Surrogate-model predictions

tetragonal Nb$_{5}$Ge$_{3}$(211) on top of Ruddlesden-Popper Ba$_{2}$ZrS$_{4}$(001) was studied in ML-r²SCAN+rVV10 (remark: this method failed a lab check: work of separation), where its ideal work of separation (W$_{sep}$) equals 1.05 J m-2.
P63/mmc CuS(0001) on R-3m RbLuO2(0001) was studied in ML-r²SCAN+rVV10 (remark: this method failed a lab check: work of separation), where its ideal work of separation (W$_{sep}$) equals 0.75 J m-2.
bcc Cr(100) on top of orthorhombic SrN$_{6}$(001) was studied in ML-r²SCAN+rVV10 (remark: this method failed a lab check: work of separation), where its ideal work of separation (W$_{sep}$) equals 1.81 J m-2.
hexagonal SrAg$_{5}$(10-10) on top of cubic Li$_{3}$Sb(100) was studied in ML-r²SCAN+rVV10 (remark: this method failed a lab check: work of separation), where its ideal work of separation (W$_{sep}$) equals 1.18 J m-2.
Within ML-r²SCAN+rVV10, cubic Sr$_{3}$SnO(110) on top of half-Heusler LiAlGe(110) (remark: this method failed a lab check: work of separation) is found to have an ideal work of separation (W$_{sep}$) of 0.8 J m-2.
Within ML-r²SCAN+rVV10, α-SrTa$_{2}$O$_{6}$(100) on top of cubic MgS(100) is found to have an ideal work of separation (W$_{sep}$) of 0.84 J m-2.
Pnnm CuSe2(101) on F-43m CuI(100) was studied in ML-r²SCAN+rVV10 (remark: this method failed a lab check: work of separation), where its ideal work of separation (W$_{sep}$) equals 0.51 J m-2.
tetragonal BaZrN$_{2}$(001) on top of rhombohedral Al$_{4}$C$_{3}$(0001) was studied in ML-r²SCAN+rVV10, where its ideal work of separation (W$_{sep}$) equals 0.98 J m-2.
tetragonal Rb$_{2}$HgO$_{2}$(101) on top of cubic AlP(100) was studied in ML-r²SCAN+rVV10, where its ideal work of separation (W$_{sep}$) equals 1.07 J m-2.
hexagonal Nb$_{2}$GaC(0001) on top of L12 CuAu$_{3}$(111) was studied in ML-r²SCAN+rVV10, where its ideal work of separation (W$_{sep}$) equals 3.8 J m-2.
Within ML-r²SCAN+rVV10, TiN(001) on OsO2(101) (rutile structure) (remark: this method has passed no lab check, and failed one on pairs that react) is found to have a separation work of 2.57 J m-2.
Within ML-r²SCAN+rVV10, I41/amd Sn(110) on Fm-3m Al(110) is found to have an ideal work of separation (W$_{sep}$) of 1.53 J m-2.